Estimates, from a fitted model

Columns: ML-estimated volume per atom [Å³ per atom]; ML-estimated thermal conductivity [W m⁻¹ K⁻¹]
CuGe$_{1.65}$Ni$_{0.35}$Se$_{4}$, 23.1, 1.16
Sr$_{2}$MnV$_{2}$HO$_{9}$, 12.67, 1.51
Ba$_{0.2}$Ca$_{0.8}$F$_{2}$, 14.65, 3.79
Ca$_{2}$EuSbO$_{6}$, 13.22, 3.48
Si$_{3}$Cu, 17.20, 10.9
BaFeSbSe$_{5}$, 27.8, 0.74
Ce$_{3}$In$_{0.08}$Ge$_{5.92}$Pd$_{20}$, 16.56, 14.1
K$_{5}$Al$_{3}$F$_{14}$, 14.74, 2.70
Rb$_{3}$MoI$_{6}$ [P$\bar{3}$1c], 44.0, 0.58
NaNbS$_{2}$F, 17.79, 1.87
Na4V6Co7O24, 11.69, 2.66
AgIn$_{2}$Au, 20.9, 55
EuMnGe, 22.7, 2.94
BaZr$_{0.62}$Bi$_{0.38}$O$_{3}$, 15.39, 2.76
Pd2SO, 14.81, 9.5
NiZn$_{5}$, 13.68, 72
YV2Ga4, 16.41, 13.8
NaBi5BaO9, 17.55, 0.89
Zr3Ag4Bi4, 23.2, 4.46
Ga$_{4}$BMoAu$_{2}$, 15.36, 15.7
K$_{3}$V$_{5}$InBiO$_{17}$, 16.28, 1.51
NaH$_{4}$SNO$_{4}$, 10.21, 1.04
Ti3Si3C [Cmcm], 13.42, 19.6
GaH$_{5}$C$_{4}$O$_{8}$, 10.36, 2.01